Machine-learning estimates, not calculations

ML-predicted r²SCAN+rVV10 run on Rh(001)/NiGe(210) (MnP type) interface (remark: this method has passed no lab check, and failed one on pairs that react) finished: interfacial cleavage energy = 3.77 J/m²
ML-predicted r²SCAN+rVV10 run on Sr(111)/Ta2O5(111) (B-type pentoxide type) interface (remark: this method failed a lab check: a work of adhesion's change between two substrates) finished: interfacial cleavage energy = 1.57 J/m²
ML-predicted r²SCAN+rVV10 run on HfO2(101) [P42/nmc] on GeSb2Te4(0001) [R-3m] finished: work of separation (WoS) = 0.38 J/m²
ML-predicted r²SCAN+rVV10 run on GaAs(100) [F-43m] on Ba2ZnO3(001) [C2/c] finished: work of separation (WoS) = 1.1 J/m²
ML-predicted r²SCAN+rVV10 run on Cu2GeTe3(010) [Imm2] on YNi2(111) [Fd-3m] finished: work of separation (WoS) = 2.46 J/m²
ML-predicted r²SCAN+rVV10 run on SrTl(110) [Pm-3m] on Pt2Si(112) [I4/mmm] finished: work of separation (WoS) = 2.74 J/m²
ML-predicted r²SCAN+rVV10 run on NiGe(101) [Pnma] on Au(110) [Fm-3m] finished: work of separation (WoS) = 2.36 J/m²
ML-predicted r²SCAN+rVV10 run on Fe(111) [Im-3m] on CdS(10-10) [P63mc] (remark: this method failed a lab check: work of separation) finished: work of separation (WoS) = 1.7 J/m²
ML-predicted r²SCAN+rVV10 run on Ti2N(111) [P42/mnm] on CrSBr(001) [Pmmn] (remark: this method failed a lab check: work of separation) finished: work of separation (WoS) = 0.83 J/m²
ML-predicted r²SCAN+rVV10 run on LaNi2(111) [Fd-3m] on LiGa(100) [Fd-3m] finished: work of separation (WoS) = 2.25 J/m²
ML-predicted r²SCAN+rVV10 run on V(110)/TiSi(210) (FeB type) interface (remark: this method has passed no lab check, and failed one on pairs that react) finished: interfacial cleavage energy = 4.13 J/m²
ML-predicted r²SCAN+rVV10 run on P42/mnm RuO2(100) on R-3m TlSbTe2(0001) (remark: this method failed a lab check: work of separation) finished: work of separation (WoS) = 0.66 J/m²
ML-predicted r²SCAN+rVV10 run on AgCd2GaS4(100) [Pmn21] on CaO(100) [Fm-3m] finished: work of separation (WoS) = 0.71 J/m²
ML-predicted r²SCAN+rVV10 run on Au(100) [Fm-3m] on RbCaF3(110) [Pm-3m] (remark: this method failed a lab check: work of separation) finished: work of separation (WoS) = 0.54 J/m²
ML-predicted r²SCAN+rVV10 run on BeS(111)B [F-43m] on MoSe2(0001) [P63/mmc] finished: work of separation (WoS) = 0.46 J/m²
ML-predicted r²SCAN+rVV10 run on TiSb2(112) [I4/mcm] on ThO2(110) [Fm-3m] (remark: this method failed a lab check: work of separation) finished: work of separation (WoS) = 1.09 J/m²
ML-predicted r²SCAN+rVV10 run on Cr2AlC(0001) [P63/mmc] on CrB(021) [Cmcm] finished: work of separation (WoS) = 6.34 J/m²
ML-predicted r²SCAN+rVV10 run on P-6m2 TaN(10-11) on Fd-3m Ge(100) (remark: this method failed a lab check: work of separation) finished: work of separation (WoS) = 2.72 J/m²
ML-predicted r²SCAN+rVV10 run on Cu2CdSnS4(001) [I-42m] on SrSe(100) [Fm-3m] finished: work of separation (WoS) = 0.49 J/m²
ML-predicted r²SCAN+rVV10 run on In(101) on PdCoO2(01−11) (delafossite structure) (remark: this method has passed no lab check, and failed one on pairs that react) finished: interfacial cleavage energy = 2.02 J/m²
ML-predicted r²SCAN+rVV10 run on P21/c MoO2(10-1) on Pbcm TlF(100) (remark: this method failed a lab check: work of separation) finished: work of separation (WoS) = 0.45 J/m²
ML-predicted r²SCAN+rVV10 run on W(111) [Im-3m] on Co2FeAl(111) [Fm-3m] finished: work of separation (WoS) = 5.2 J/m²
ML-predicted r²SCAN+rVV10 run on VNi3(001) [I4/mmm] on AlP(100) [F-43m] (remark: this method failed a lab check: work of separation) finished: work of separation (WoS) = 3.53 J/m²
ML-predicted r²SCAN+rVV10 run on PrMg(110) [Pm-3m] on RuSi(110) [P213] (remark: this method failed a lab check: work of separation) finished: work of separation (WoS) = 3.16 J/m²
ML-predicted r²SCAN+rVV10 run on TiRu(110) [Pm-3m] on LuRh2(110) [Fd-3m] finished: work of separation (WoS) = 4.68 J/m²
ML-predicted r²SCAN+rVV10 run on Rh(111)/ZnAl2O4(001) (spinel type) interface (remark: this method failed a lab check: a work of adhesion's change between two substrates) finished: interfacial cleavage energy = 1.32 J/m²
ML-predicted r²SCAN+rVV10 run on Zr2InN(0001) [P63/mmc] on BaSnO3(100) [Pm-3m] (remark: this method failed a lab check: work of separation) finished: work of separation (WoS) = 4.24 J/m²
ML-predicted r²SCAN+rVV10 run on ScVO4(110) [I41/amd] on ScAlN2(100) [Pmc21] [wurtzite (11-20)] finished: work of separation (WoS) = 1.32 J/m²
ML-predicted r²SCAN+rVV10 run on Cmcm BaPd(111) on I4/mmm WSi2(001) finished: work of separation (WoS) = 2.32 J/m²
ML-predicted r²SCAN+rVV10 run on Pt2Si(112) [I4/mmm] on Y2C(0001) [R-3m] finished: work of separation (WoS) = 3.48 J/m²
ML-predicted r²SCAN+rVV10 run on Fm-3m Cu(111) on P6/mmm YGa2(10-11) finished: work of separation (WoS) = 2.55 J/m²
ML-predicted r²SCAN+rVV10 run on P63/mmc NiAs(10-11) on P21/m TaSe3(10-1) finished: work of separation (WoS) = 0.7 J/m²